Surrogate-model predictions (not calculations).

## Ca2SiO4 (calcium orthosilicate) (space group Pbam)
ML-HSE results
high-frequency dielectric constant ε∞: 3.3

## Na2UTeO7 (space group Imma)
ML-HSE results
high-frequency dielectric constant ε∞: 3.4

## NaGa(CO3)(OH)2 (space group Imma)
ML-r²SCAN results
high-frequency dielectric constant ε∞: 2.5

## TiS2 (titanium disulphide) (space group P-31m)
ML-HSE results
high-frequency dielectric constant ε∞: 13

## CdMoF5 (space group P2/c)
ML-HSE results
high-frequency dielectric constant ε∞: 2.4

## MgScRhO4 (space group Imma)
ML-r²SCAN results
high-frequency dielectric constant ε∞: 4.9

## cobalt tin oxide CoSn2O5 (space group Cmcm)
ML-HSE results
high-frequency dielectric constant ε∞: 3.8

## petzite Ag3AuTe2
ML-r²SCAN results
high-frequency dielectric constant ε∞: 16